ML estimates for known or invented materials (not first-principles results).

ML-r2SCAN+rVV10 predicts that orthorhombic AgLaCaSe3 (Cmcm) has a bulk modulus of 48.1 GPa.

ML-r2SCAN+rVV10 predicts that monoclinic InK2Ge4As7 (Cm) has a bulk modulus of 30.5 GPa.

ML-r2SCAN+rVV10 gives trigonal Er2PbI2 (P-3m1) a bulk modulus of 24.9 GPa.

ML-r²SCAN predicts that hexagonal Au2CaZnAs2 (P-6) has a bulk modulus of 75 GPa.

ML-r2SCAN+rVV10 gives Si2As2O7 (P-1) a bulk modulus of 23.8 GPa.

ML-r²SCAN predicts that cubic GaRuFe (F-43m) has a bulk modulus of 177 GPa.

ML-r2SCAN+rVV10 gives monoclinic MoCs2O2Se2 (P21/c) a bulk modulus of 16.4 GPa.

ML-r²SCAN predicts that orthorhombic AlCa3P3 (Pnma) has a bulk modulus of 56 GPa.